Formula, Symmetry, Case, Functional, Remark, Result
Cr3Si/H-terminated diamond(111), -, -, ML-DFT (r2SCAN), -, interface energy 1.81 J/m²
trigonal Ru2SrO6, P-31m, "Sr vacancy hopping, ion charge: 2, path: the easiest", ML-r2SCAN on a learned potential's paths, -, migration barrier 2.24 eV
amorphous Ti86Hf8Ta6 oxide, -, -, ML-DFT (r2SCAN), a learned potential made the glass, static dielectric constant 29.9
monoclinic Al5CuTe8, C2, -, ML-r2SCAN+rVV10, -, bulk modulus 38.9 GPa